Estimates, from a fitted model

For each compound: ML-estimated band gap [eV]; ML-estimated enthalpy of formation from the elements [eV per atom]
Cs$_2$NbCuS$_4$ = 2.7, -1.2
Sr1.6Ca0.4MnGe2S6O = 3.1, -1.4
Pb0.94Ag0.06Se = 0.30, -0.48
WNb$_2$O$_7$ = 1.2, -2.6
Cr0.02Lu0.98Ta2AsO5 = 1.1, -2.8
DyScS3 = 2.1, -2.3
Zn$_{0.96}$Co$_{0.04}$S = 3.5, -1.0
orthorhombic Rb$_2$NaTiCl$_{5.4}$Br$_{0.6}$ [No. 71] = 2.2, -2.1
GaAs0.97Bi0.03 = 1.2, -0.39
TlHS = 2.1, -0.23
KAg$_2$BiS$_3$ = 1.5, -0.51
Fe$_4$HS$_3$O$_{14}$ = 3.1, -1.6
P$_2$O$_{2.95}$S$_{0.05}$ = 5.4, -1.8
Tl$_2$InSbSe$_4$ = 1.3, -0.41
MnBaTe$_2$O$_8$ = 2.6, -1.8
CsScAg$_2$Se$_3$ = 1.6, -1.1
BaSr$_2$Sc$_2$CoO$_7$ = 2.9, -3.1
cubic CsSnCl$_{0.2}$Br$_{2.8}$ [No. 221] = 1.9, -1.4
AuCl0.92H0.08 = 2.6, -0.16
Si$_{0.6}$Ga$_{0.4}$ = 0.9, -0.02
Al$_{0.9}$B$_{0.1}$As$_{0.559}$Sb$_{0.441}$ = 1.4, -0.34
tetragonal Eu$_2$Ge$_2$PdS$_6$O [No. 113] = 1.9, -1.4
As$_2$ZnCl$_2$O$_3$ = 4.2, -1.4
YBrO = 5.8, -3.3
AgIn0.15Al0.85Te2 = 2.0, -0.41
Cs$_5$V$_{21}$Se$_{23}$ = 0.56, -1.0
Mo$_{0.3}$W$_{0.7}$S$_2$ = 2.0, -0.9
K$_3$B$_{0.9}$Al$_{0.1}$P$_2$ = 2.2, -0.51
Ag0.598Cu0.052Bi0.45I2 = 1.5, -0.36
AlGeAgS$_4$ = 3.1, -0.73
K0.4Tl2.6PS4 = 2.4, -0.55
Na$_{11}$V$_4$AgSe$_{16}$ = 1.4, -1.0